Properties predicted by machine learning for real and hypothetical materials:

## amorphous Si82La18 oxynitride with 64% N
ML-r2SCAN meta-GGA results
remark: a learned potential made the glass
static dielectric constant: 11.1

## germanium/InxAl1−xP (x = 0.8125) heterojunction, (001) orientation, at the in-plane lattice constant of GaAs
ML-HSE06 + SOC results
remark: this method failed a lab check
electron barrier from the first layer into the second: 0.15 eV

## La9Cu4Bi3Se20 (I-42d)
ML-r²SCAN and r²SCAN+rVV10 results
static dielectric constant: 30.7

## CaSc2Se2S2 (111) surface (P2/m)
ML-r²SCAN+rVV10 results
ionization potential: 5.58 eV

## a-ZrO2 with a Sr3Tl metal gate, interfacial oxygen 7 nm⁻²
ML-r2SCAN meta-GGA results
remark: a learned potential made the glass; this method failed a lab check
effective work function: 3.62 eV

## Ca2Cu2In (P4/mbm)
ML-r2SCAN meta-GGA results
resistivity at 300 K: 20.1 μΩ cm

## MnFe15As11Se13 (P-1), neutral Fe vacancy, Fe-rich
ML-r2SCAN meta-GGA results
formation energy: 0.44 eV

## IrCu3Pd8 (01-18) surface (R3m)
ML-r2SCAN meta-GGA results
surface energy: 1.65 J/m²

## interface between molybdenum (110) and rhenium diboride-structured rhenium diboride (10−10)
ML-r²SCAN+rVV10 results
remark: this method failed a lab check
work of separation: 5.57 J/m²

## Pd2HfAl (Fm-3m)
ML-r2SCAN meta-GGA results
plasma frequency: 5.06 eV

## In0.8125Al0.1875P/GaP0.5625Sb0.4375 on GaAs0.0625Sb0.9375(001)
ML-HSE06 + SOC results
remark: this method failed a lab check
hole barrier from the first layer into the second: -0.67 eV

## Pu3Sb4 (310) surface (I-43d)
ML-r2SCAN meta-GGA results
work function: 3.90 eV

## AcCoH6 (R-3m)
ML-r2SCAN meta-GGA results
mean electron effective mass: 0.75 electron masses

## amorphous Zn76Ta13Ga11 oxide
ML-r2SCAN meta-GGA results
remark: a learned potential made the glass
static dielectric constant: 14.4

## a-HfSiO4 with a Mo3Cu metal gate
ML-r2SCAN meta-GGA results
remark: a learned potential made the glass
unrelaxed work of separation: 1.30 J/m²

## Y2Ti2O5Se2 (I4/mmm)
ML-r2SCAN meta-GGA results
mean electron effective mass: 0.91 electron masses